Calculated results with some random noise added

Formula; Case; Functional; Remark; E_C − ε(+1/0) [eV]
zinc-blende GaP; complex of a Si atom occupying a Ga site and a V_Ga vacancy; approximate HSE06; Si_Ga–v_Ga can rearrange into a lower defect; 2.35